Machine-learning estimates, not calculations

At the ML-r2SCAN+rVV10 level, CuGaSe<sub>2</sub>(110) [I-42d] with a Co<sub>2</sub>FeAl(110) [Fm-3m] overlayer (remark: this method failed a lab check: work of separation) shows an interfacial work of separation of 1.79 J/m2.

According to ML-r2SCAN+rVV10, MoSe<sub>2</sub>(0001) [P6<sub>3</sub>/mmc] with a Ba<sub>2</sub>NF(10-14) [R-3m] overlayer has an interfacial work of separation of 0.54 J/m2.

At the ML-r2SCAN+rVV10 level, HoN(100) [Fm-3m] with a Pt<sub>2</sub>Si(101) [I4/mmm] overlayer (remark: this method failed a lab check: work of separation) shows an interfacial work of separation of 1.83 J/m2.

According to ML-r2SCAN+rVV10, AlP(110) [F-43m] with an YSi<sub>2</sub>(10-10) [P6/mmm] overlayer (remark: this method failed a lab check: work of separation) has an interfacial work of separation of 0.82 J/m2.